ML-r2SCAN gives UTl5O4F9 [P3m1] (at 300 K) an isotopically pure lattice thermal conductivity of 0.79 W/m·K.
ML-r2SCAN predicts that the (110) surface of tetragonal Ag₂BeGeS₄ [I4̄, No. 82] (from the bulk band edges) has an ionization potential of 6.20 eV.
ML-r2SCAN+U predicts that tetragonal Ba₂MnSi₂O₇Cl [P4bm, No. 100] has a hole effective mass mp* of 4.7 m_0.
ML-r2SCAN gives a Zr₂Si contact to AlP(001) an interface energy of 0.52 J m-2.
ML-r2SCAN gives the (103) surface of VFePdPt [I-4m2] a WF of 4.49 eV.
ML-HSE06 gives CaTa7V3Ni4O29 [P1] a predicted band gap of 2.73 eV.
ML-HSE06 predicts that the (112̄0) surface of trigonal ordered K₁.₅Li₁.₅P [P3m1, No. 156] (from the bulk band edges) has an ionization potential of 2.74 eV.
ML-PBEsol predicts that the (101̄4) surface of rhombohedral Zr₈CoNi₅Pd₃In₈ [R3m, No. 160] has a specific surface energy of 1.88 J m-2.
ML-RPBE gives the (10-1) surface of AlSbO4 [P2/c] a RPBE adsorption energy of H of -1.15 eV.
ML-r2SCAN gives amorphous Fe50Y36Co14 (remark: a learned potential made the glass) a formation energy relative to the pure elements of 0.09 eV atom⁻¹.
ML-r2SCAN gives orthorhombic Cu₄In [Imma, No. 74] an E_form of 0.03 eV atom⁻¹.
ML-r2SCAN gives the phosphorus–hafnium anti-site defect pair in orthorhombic Hf₂P₃ [Cmce, No. 64] (charge: 0) a ΔE for site exchange of a nearby atom pair of 4.07 eV.
ML-r2SCAN predicts that orthorhombic Sr₃AgF₇ [Cmcm, No. 63] has a me* of 0.65 m_0.
ML-r2SCAN predicts that a Ti₃Au electrode on ZrO₂ (remark: a learned potential made the glass; this method failed a lab check) has a WF_eff of 3.80 eV.
ML-HSE06 with spin–orbit coupling predicts that the junction between Al₀.₈₇₅Ga₀.₁₂₅As₀.₁₈₇₅P₀.₆₈₇₅Sb₀.₁₂₅ and AlAsP (P content 93.75%), pseudomorphic on GaP(001) (remark: this method failed a lab check) has a CBO (AlAs₀.₀₆₂₅P₀.₉₃₇₅ − Al₀.₈₇₅Ga₀.₁₂₅As₀.₁₈₇₅P₀.₆₈₇₅Sb₀.₁₂₅) of -0.03 eV.
an ML model of a learned potential predicts that Se₇₃Si₂₇ glass has a mass density ρm of 3.20 g/cm³.
ML-r2SCAN+U, with HSE06's ε∞ gives trigonal Sr₂AlSbO₆ [P31m, No. 157] an εs of 16.8.
ML-r2SCAN+rVV10 predicts that bilayer VPd2S2 (remark: this method failed a lab check) has a W_sep of 0.445 J m-2.
an ML model of the study of adsorption in HSE06 (starting from r2SCAN's structures) predicts that the (123̄1) surface of hexagonal Tb₂Os₁₂Ge₇ [P6̄, No. 174] has a hydrogen adsorption energy calculated with the HSE06 hybrid functional of -1.06 eV.
ML-r2SCAN+rVV10 gives Hf₀.₅₁Te₀.₄₉O₂ glass (remark: a learned potential made the glass) a material density of 7.02 g/cm³.
ML-r2SCAN gives PdIn on Si(111) an interface energy of 0.50 J m-2.
ML-r2SCAN with HSE06 band edges gives Li on Be's site in Be2Ge2As3P [C2] (in the growth that favours it most) (remark: further charges may be stable) a formation energy (EF = Eg/2) of 0.78 eV.
ML-r2SCAN predicts that an Au₂Bi contact to Si(111) has an interface energy of 0.28 J m-2.
ML-r2SCAN+rVV10 gives trigonal GeW₆Se₄S₂₆ [P3m1, No. 156] a direction-averaged coefficient of linear thermal expansion (CLTE) at 300 K of 10.2 ppm/K.